Rh2Ge on ZnO(0001) | ML-r2SCAN with HSE06 band edges (remark: this method failed a lab check) | Ec − EF at the interface: 0.1 eV
Ta₃Be deposited on amorphous hafnium oxide | ML-DFT-r2SCAN (remark: a learned potential made the glass) | rigid work of separation: 3.4 J/m2
Cu₂PoSe in #36 | ML-DFT-r2SCAN | elastic shear modulus: 13 GPa
K₈Li(CN₂)₃(N₃)₃ in #123 | ML-DFT-r2SCAN | predicted bandgap: 3.2 eV
amorphous B₀.₆P₀.₄O₁.₉/gallium nitride gate stack | ML-r2SCAN with hybrid band edges (remark: a learned potential made the glass; this method failed a lab check) | conduction-edge offset (B₀.₆P₀.₄O₁.₉ minus GaN): 4.8 eV
Pd₄InSi in #62, neutral vacant Pd site, Pd-rich | ML-DFT-r2SCAN | formation enthalpy: 1.3 eV
amorphous P-Mg-B-O-N (cation ratio P:Mg:B = 60:24:16, N/(N+O) = 0.25) | ML-r2SCAN+rVV10 (remark: a learned potential made the glass) | formation energy relative to the pure elements: -2.2 eV atom⁻¹
monolayer WSi2N4 on Hf(0001) | ML-r2SCAN+rVV10 | unrelaxed W_sep: 0.3 J/m2